Surrogate-model predictions for possibly hypothetical materials (not calculations):

ML-r2SCAN run on ZrCo4Rh [No. 216] finished: volume-specific absorption cross-section σ_abs/V of a small sphere in H₂O (700–1350 nm) = 3.83 μm²/μm³
ML-r2SCAN shifted to the HSE06 gap run on SrBe2Si2O7 [No. 62] finished: static electronic birefringence = 0.0122